Machine-learning estimates, not calculations

* film of hexagonal Tm(0001) on rhombohedral RbTbSe2(10-14): surrogate r2SCAN+rVV10 (remark: this method failed a lab check: work of separation) ideal work of separation 1.33 J/m2